None of the values below was calculated or measured; each is a machine-learned estimate of what the named method would yield. Some random noise has been added.

In this work, the segregation energy (final minus initial energy as the dopant leaves the semiconductor interior for the best interface site) for an extra Fe atom between lattice sites at the interface of Si (100) with an overlayer of ScRu (remark: an idealized interface) at the surrogate r2SCAN level is about -2.4 eV.
Modelling a Ca substitutional next to a Si substitutional in diamond-cubic Ge with surrogate HSE06, one finds that the binding energy of the complex (neutral pair from neutral constituents, positive = bound) is 0.4 eV.
Note on the O–Mg complex (O_Ge–Mg_Si) in zinc-blende SiGe (alloy in an ordered configuration): pair binding energy (neutral defects, isolated defects minus complex) with surrogate HSE06 is 2.82 eV.
For Br on O's site next to Fe on Ge's site in rutile GeO2 (P42/mnm), surrogate HSE06 gives the association energy for neutral defects (> 0 is attractive) as 3.93 eV.
Based on surrogate r2SCAN, the segregation energy per atom (most stable interface position minus a position inside the semiconductor) for a single O interstitial at the interface between La and SiGe (110) (remark: an idealized interface) is estimated at -2.2 eV.
For the Au (111)/LiNbO3 (11-20) interface with 8.6e14 O atoms per square centimetre (remark: not checked against measurements), we find the surrogate r2SCAN work of separation to be about 0.5 J m-2.
The surrogate HSE06 E$_{bind}$ (neutral pair from neutral constituents, positive = bound) for the Hf-Cd pair (Hf$_\text{B}$–Cd$_\text{B}$) in cubic BAs is about 1.99 eV.
Density functional theory with surrogate r2SCAN puts the segregation energy per dopant atom for Ti at an interstitial site in the interfacial region of Ni2Ge (Co2Si type)/Si (110) (remark: an idealized interface) at -1.9 eV.
Going by surrogate HSE06, the overall binding energy for a vacancy decorated with two P and one Te on adjacent substitutional sites in diamond-cubic Ge (remark: all defects neutral) should be 5.20 eV.
Within surrogate r2SCAN, the relaxed separation work for Au (111) on RhSi (001) with a sheet density of 3.7e14 S atoms per cm² where the two meet (remark: not checked against measurements) comes to 0.7 J m-2.
Question: For an interface holding B at a dose of 1.2e15 cm^-2 between Bi (0001) and HfSi2 (111) (remark: not checked against measurements), what is the relaxed work of separation in surrogate r2SCAN? Answer: 0.4 J m-2.
For a system consisting of W on Si's site next to interstitial H in diamond cubic Si (Fd-3m), the surrogate HSE06 binding energy (positive if they attract) (between neutral defects) is about 2.5 eV.
Turning to the CuAu (101)-on-Ti-ended TiB2 (0001) interface carrying 6.3e14 atoms/cm² of S (remark: this method has passed no lab check, and failed one on pairs that react), the surrogate r2SCAN+rVV10 work of separation (relaxed, with the impurity staying on whichever surface gives the lower energy) amounts to 0.81 J m-2.
